| compound | space group | case | method | remark | result |
|---|---|---|---|---|---|
| MoB/6H-SiC(0001) contact | - | - | ML-r2SCAN with HSE06 band edges | this method failed a lab check | electron barrier height 0.97 eV |
| amorphous Si75Al25 oxynitride with 11% N | - | - | ML-r2SCAN+rVV10 | a learned potential made the glass | Young modulus 94 GPa |
| TiB2/CdSe(0001) contact | - | - | ML-DFT-r2SCAN | - | interfacial energy γ 1.50 J/m² |
| GaAs0.3125P0.6875/Al0.3125Ga0.6875P on GaAs(001) | - | - | ML-HSE06+SOC | this method failed a lab check | conduction band lineup (Al0.3125Ga0.6875P measured from GaAs0.3125P0.6875) -0.21 eV |
| Sr3AgGe4Pd4Rh3 | Pmmm, #47 | - | ML-DFT-HSE06 | - | estimated band-gap energy 0.00 eV |
| Rb2HgMg2Te4 | I222, #23 | (011)-oriented surface | ML-r2SCAN+rVV10 | - | specific surface energy 0.34 J/m² |
| BaNi2O4 | I41/amd, #141 | (211)-oriented surface | ML-DFT-r2SCAN | - | specific surface energy 0.81 J/m² |
| Ni(110)/Cu2SiSe3(010) | - | - | ML-r2SCAN+rVV10 | this method failed a lab check | interfacial work of separation 2.72 J/m² |
| gallium phosphate | P3121, #152 | H_i center, at the chemical potential limit most favorable to the defect | ML-r2SCAN with HSE06 band edges | further charges may be stable | defect formation energy at mid-gap 1.12 eV |
| TaSeBr3 | P2/c, #13 | - | ML-GW (G0W0 from HSE06) | - | estimated band-gap energy 2.64 eV |
| Tb4HgS2 | Cmcm, #63 | (310)-oriented surface | ML-RPBE | - | Ead of H using RPBE -0.94 eV |
| beryllium oxide | P63mc, #186 | Ni_Be center | ML-r2SCAN with HSE06 band edges | further charges may be stable | trap level Et − Ev (0/+) 2.20 eV |